Machine-learning estimates, not calculations

surrogate r2SCAN+rVV10 run on Zr5Al3C(0001)/PtSi(101) finished: work of separation = 3.53 J m-2
surrogate r2SCAN+rVV10 run on Ti2AlC(0001)/Cs2GeF6(111) (remark: this method failed a lab check: work of separation) finished: work of separation = 2.75 J m-2
surrogate r2SCAN+rVV10 run on PbSe(110)/Ba3SiO5(112) finished: work of separation = 0.73 J m-2
surrogate r2SCAN+rVV10 run on R-3m MoB2(10-11) on P-6m2 NbN(10-12) finished: work of separation = 4.23 J m-2
surrogate r2SCAN+rVV10 run on GaPO4(0001)/NiTiO3(0001) finished: work of separation = 2.46 J m-2
surrogate r2SCAN+rVV10 run on TiGa3(112)/IrF3(10-14) (remark: this method failed a lab check: work of separation) finished: work of separation = 3.08 J m-2
surrogate r2SCAN+rVV10 run on In(101) in contact with rutile-structured OsO2(110) (remark: this method has passed no lab check, and failed one on pairs that react) finished: work of separation = 1.74 J m-2
surrogate r2SCAN+rVV10 run on P63/mmc La(0001) on I4/mmm VNi3(112) finished: work of separation = 3.39 J m-2
surrogate r2SCAN+rVV10 run on SrAg5(0001)/AlAs(110) (remark: this method failed a lab check: work of separation) finished: work of separation = 1.28 J m-2
surrogate r2SCAN+rVV10 run on P-3m1 Ta2C(01-11) on R-3c Zr3O(10-11) finished: work of separation = 3.16 J m-2
surrogate r2SCAN+rVV10 run on In(110)/CrB(111) finished: work of separation = 1.97 J m-2
surrogate r2SCAN+rVV10 run on I4/mmm Y2BiO2(101) on Immm Li2PdO2(001) (remark: this method failed a lab check: work of separation) finished: work of separation = 1.54 J m-2